Formula, Symmetry, Case, Method, Adsorption energy of S by HSE06+D4 [eV]
CdAg₅Ga₆, C2/m, (10-1) surface, an ML model of the study of adsorption in HSE06+D4 (starting from r²SCAN's structures), -0.9